ML-DFT-r2SCAN gives the (110) surface plane of orthorhombic Mg$_2$AsP$_3$S$_3$O$_9$ (Pbcn, No. 60) a γ$_{surf}$ of 0.38 J m⁻².
ML-DFT-r2SCAN gives the (041) surface plane of orthorhombic Na$_2$ZnAl$_2$S$_5$ (C222$_1$, No. 20) a γ$_{surf}$ of 0.51 J m⁻².
ML-DFT-r2SCAN predicts that the (100) surface plane of tetragonal PtPb$_4$ (P4/nbm, No. 125) has a γ$_{surf}$ of 0.39 J m⁻².
ML-DFT-r2SCAN predicts that the (001) surface plane of triclinic Ba$_2$InFe$_2$TeO$_8$ (P1, No. 1) has a γ$_{surf}$ of 0.62 J m⁻².
ML-r²SCAN+rVV10 predicts that the (221) surface plane of cubic Y$_3$CBi (Pm$\bar{3}$m, No. 221) has a γ$_{surf}$ of 1.13 J m⁻².
ML-r²SCAN+rVV10 predicts that the (001) surface of As15Te2Se16I15 (P1) has a γ$_{surf}$ of 0.18 J m⁻².
ML-DFT-r2SCAN gives the (331) surface of Ti2CrIr (Fm-3m) a γ$_{surf}$ of 2.54 J m⁻².
ML-DFT-r2SCAN gives the (11$\bar{2}$0) surface plane of trigonal Hf$_3$TiN$_2$ (P$\bar{3}$m1, No. 164) a γ$_{surf}$ of 2.13 J m⁻².